Estimates, from a fitted model

For each compound: ML-estimated bulk modulus B [GPa]; ML-estimated Debye θ [K]; ML-estimated formation enthalpy [eV/at.]; ML-estimated thermal conductivity [W/(m K)]; ML-estimated volume per atom [Å³]
Sc₆C₅ | 140 608 -0.71 10.5 13.05
Bi(AlO₂)₃ | 105 483 -2.82 4.08 11.82
Nb2BPb | 156 317 -0.37 24.1 16.36
Cs₂Be₃Mg₂F₁₂ | 35.9 347 -3.58 1.87 14.46
TeC | 25.9 205 0.67 8.8 22.6
TeSb | 38.0 172 -0.12 1.05 31.7
YFe4Sb12 | 92 308 -0.21 1.64 22.1
CdC₄Br₆ | 10.6 127 -0.06 1.17 25.9
Pt₀.₄Au₀.₆ | 215 201 0.02 134 16.06
TiHg₂O₄ | 81 213 -1.66 1.70 13.82
Ga₂.₉₂₅Ca₀.₀₈₁Mg₀.₀₆₉Al₁.₇₈₆Fe₀.₁₁₄Si₃O₁₂ | 156 627 -2.89 4.04 11.28
Si₃P₇ | 82 504 -0.22 21.5 16.31
Ni₂Mo₃C₀.₁₈N₀.₈₂ | 341 520 -0.22 10.4 12.12
Al₃Ga₁₀N₁₃ | 204 669 -0.95 34.2 11.23
BaSn2Rh2 | 61 222 -0.69 22.1 23.3
Ho5.6Ce1.4Ni3 | 48.3 170 -0.32 0.94 24.7